Calculated results with some random noise added

We ran approximate hybrid DFT (HSE06) on the silicon–magnesium complex (Si_Al–Mg_Al) in alpha-aluminium oxide in R3̄c, No. 167 and found that its binding energy Eb (energy cost of separating the pair) for EF = Ev + Eg/2 is 0.68 eV.